Estimates from a network trained on simulations for known or invented materials (not first-principles results)

ML-PBEsol with spin–orbit coupling run on intermetallic ZnCuBi in F-43m finished: intrinsic resistivity at 300 K = 16.7 μΩ cm
ML-PBEsol run on Al8ZnInFe3 in I4/mmm finished: intrinsic resistivity at 300 K = 43.0 μΩ cm
ML-PBEsol with spin–orbit coupling run on SiPt5 in P6/mmm finished: intrinsic resistivity at 300 K = 23.0 μΩ cm
ML-r²SCAN run on erbium beryllium sulfide Er6BeS5 in C2/m finished: intrinsic resistivity at 300 K = 25.8 μΩ cm
ML-PBEsol run on yttrium gallium telluride Y4Ga3Te in Pm finished: intrinsic resistivity at 300 K = 67 μΩ cm
ML-r²SCAN run on intermetallic TiCuSn in Pnma finished: intrinsic resistivity at 300 K = 66 μΩ cm
ML-r²SCAN run on La5SbTe4 in R-3m finished: intrinsic resistivity at 300 K = 33.3 μΩ cm
ML-r²SCAN run on Y6C2PS3 in C2/m finished: intrinsic resistivity at 300 K = 23.6 μΩ cm
ML-r²SCAN run on CaNiMn4Ge2 in R-3m finished: intrinsic resistivity at 300 K = 60 μΩ cm
ML-PBEsol with spin–orbit coupling run on intermetallic MgCuSn in F-43m finished: intrinsic resistivity at 300 K = 5.8 μΩ cm
ML-PBEsol with spin–orbit coupling run on manganese iridium phosphide MnIrP in Pnma finished: intrinsic resistivity at 300 K = 101 μΩ cm
ML-r²SCAN run on intermetallic Ag6Al7 in R-3m finished: intrinsic resistivity at 300 K = 12.2 μΩ cm